# A fitted model's guesses for known or invented materials

With ML-r2SCAN with HSE06 band edges, we obtain for the ZnO (10$\bar{1}$0)–BaGe interface (remark: this method failed a lab check) an n-SBH of -0.36 eV.
With ML-r2SCAN with HSE06 band edges, we obtain for the F-terminated diamond (100)–Mo$_2$B interface (remark: this method failed a lab check) an n-SBH of 1.05 eV.
With ML-r2SCAN with HSE06 band edges, we obtain for the GaN (0001)–Pt$_2$Ge interface (remark: this method failed a lab check) an n-SBH of 1.35 eV.
With ML-r2SCAN with HSE06 band edges, we obtain for the GaN (000$\bar{1}$)–ErAs interface (remark: this method failed a lab check; 4f levels left out) an n-SBH of 0.71 eV.
Calculations on the O-terminated diamond (111)–HfOs interface with ML-r2SCAN with HSE06 band edges (remark: this method failed a lab check) yield an n-SBH of 3.84 eV.
Calculations on the O-terminated diamond (111)–MgIr$_2$ interface with ML-r2SCAN with HSE06 band edges (remark: this method failed a lab check) yield an n-SBH of 4.13 eV.
With ML-r2SCAN with HSE06 band edges, we obtain for the Si (110)–Co$_2$Si interface, with interfacial S (remark: this method failed a lab check) an n-SBH of 0.40 eV.
With ML-r2SCAN with HSE06 band edges, we obtain for the AlGaN$_2$ (000$\bar{1}$)–Cu interface (remark: this method failed a lab check) an n-SBH of 2.81 eV.
With ML-r2SCAN with HSE06 band edges, we obtain for the GaAs (110)–Ta$_2$Co interface (remark: this method failed a lab check) an n-SBH of 0.54 eV.
Calculations on the ZnO (0001)–Tm interface with ML-r2SCAN with HSE06 band edges (remark: this method failed a lab check; 4f levels left out) yield an n-SBH of 0.11 eV.
Calculations on the diamond (100)–YPd$_3$ interface with ML-r2SCAN with HSE06 band edges (remark: this method failed a lab check) yield an n-SBH of 4.38 eV.
Calculations on the ZnO (0001)–Sc$_2$Pt interface with ML-r2SCAN with HSE06 band edges (remark: this method failed a lab check) yield an n-SBH of -0.40 eV.
With ML-r2SCAN with HSE06 band edges, we obtain for the diamond (100)–Pd$_2$Ga interface (remark: this method failed a lab check) an n-SBH of 4.48 eV.
With ML-r2SCAN with HSE06 band edges, we obtain for La3S4 on InAs(110) (remark: this method failed a lab check) an n-SBH of -0.55 eV.
With ML-r2SCAN with HSE06 band edges, we obtain for the ZnO (0001)–MgIn interface (remark: this method failed a lab check) an n-SBH of -0.26 eV.
Calculations on TaNi3 on H-terminated diamond(001) with ML-r2SCAN with HSE06 band edges (remark: this method failed a lab check) yield an n-SBH of 4.78 eV.